| formula | symmetry | case | method | remark | result |
|---|---|---|---|---|---|
| body-centered cubic Mo | - | Si in dilute solid solution | ML-DFT (r2SCAN) | - | heat of solution from its element -0.54 eV |
| Pm-3m SmRh(111) on R-3m CaCN2(01-12) | - | - | ML-r²SCAN+rVV10 with HSE06 band edges | this method failed a lab check; 4f levels left out | electron barrier 2.02 eV |
| In28Ge26Te46 glass (at.%) | - | - | ML-r²SCAN+rVV10 | a learned potential made the glass | density 5.77 g/cm³ |
| Rh2Si/CdSe(10-10) contact | - | - | ML-DFT (r2SCAN) | - | interface energy 1.21 J/m² |
| InxGa1−xN (x = 0.3125)–MgxZn1−xO (x = 0.3125) heterointerface, pseudomorphic on Mg0.3125Zn0.6875O(10−10) | - | - | ML-HSE06 + spin-orbit coupling | this method failed a lab check | hole barrier from the first layer into the second 0.50 eV |
| O5Sb2Zr | Cmcm | - | ML-HSE06 with spin-orbit coupling where it matters, over all directions | - | mean electron mass 0.66 electron masses |
| BiHKSb | R3m | - | ML-r²SCAN+rVV10 | - | hole mass 0.321 m_e |
| BiTa4Te3 | P63/mmc | - | ML-DFT (r2SCAN) | - | resistivity at 300 K 119 μΩ cm |
| BaAg2Al2 | I4/mmm | - | ML-DFT (r2SCAN) | - | predicted band gap 0.00 eV |
| AgMo3 | Fm-3m | - | ML-DFT (PBEsol) | - | resistivity at 300 K 13.3 μΩ cm |
| Cu(001) on KTaO3(110) (cubic perovskite structure) | - | - | ML-r²SCAN+rVV10 | this method failed a lab check | work of separation 0.92 J/m² |
| AlxGa1−xN (x = 0.1875)–InxAl1−xN (x = 0.0625) heterointerface, pseudomorphic on Al0.0625Ga0.9375N(0001) | - | - | ML-HSE06 + spin-orbit coupling | this method failed a lab check | hole barrier from the first layer into the second 0.41 eV |
| Al6CuGa | C2/m | - | ML-DFT (r2SCAN) | - | shear modulus 36.9 GPa |
| Ca2O4Ti | Pnma | point defect Y_Ca | ML-r²SCAN with HSE06 band edges | further charges may be stable | transition level above valence band (0/-1) 5.67 eV |
| amorphous Hf34Ge28O24P14 oxide | - | - | ML-r²SCAN with HSE06's shift | a learned potential made the glass; this method failed a lab check | predicted Tauc gap 5.56 eV |
| Ba14HgO10S7V | P4212 | barium diffusion via vacancies, ion charge: 3, path: the easiest | ML-r²SCAN on a learned potential's paths | - | migration barrier 1.14 eV |
| O11Sr2Ta3Y (001) surface | Immm | from the bulk band edges | ML-hybrid DFT (HSE06) | - | ionization potential 7.83 eV |
| Am4BrO10PZr3 | P-1 | - | ML-DFT (r2SCAN) | - | static permittivity 22.7 |
| In2O3–SiO2 glass (51.5 mol% In2O3, 48.5 mol% SiO2) | - | - | ML-r²SCAN+rVV10 | a learned potential made the glass | formation energy -2.20 eV/atom |
| Lu3Th | P63/mmc | - | ML-r²SCAN+rVV10 | - | plasma frequency 3.21 eV |
| NaO8S2V | C2/m | - | ML-DFT (r2SCAN) | - | bulk modulus 41.4 GPa |
| Co2W (100) surface | Cmc21 | - | ML-RPBE | - | adsorption energy of CO by RPBE -1.85 eV |
| InAs1−xSbx (x = 0.0625)–InP heterointerface, pseudomorphic on InP(001) | - | - | ML-HSE06 + spin-orbit coupling | this method failed a lab check | hole barrier from the first layer into the second 0.69 eV |
| GeO2Si2 | P42/mnm | - | ML-r²SCAN+rVV10, averaged at 300 K | - | mean hole mass 0.57 mₑ |